# Machine-learning estimates for known or invented materials

Ga₃InO₆ (space group P1̄, no. 2), point defect Znᵢ
functional: an ML model of the study of a defect (r²SCAN, against HSE06's band edges)
remark: further charges may be stable
defect's formation energy in mid-gap, under the growth that favours it: 0.3 eV

Cd4TeSe3 (space group R3m), Sn on Cd's site, in the growth that favours it most
functional: ML-r²SCAN+rVV10 with HSE06 band edges
remark: further charges may be stable
formation energy with Fermi level in mid gap: 0.5 eV

As₄CdMgSn₂ (space group I4̄, no. 82), point defect Ruᵢ, at the allowed chemical potentials that minimize its formation energy
functional: ML-r²SCAN+rVV10 with HSE06 band edges
remark: further charges may be stable
formation energy with Fermi level in mid gap: 3.1 eV

ZnY2Se4 (space group Fd-3m), Zn on Y's site, in the growth that favours it most
functional: ML-r²SCAN with HSE06 band edges
remark: further charges may be stable
formation energy with Fermi level in mid gap: 1.4 eV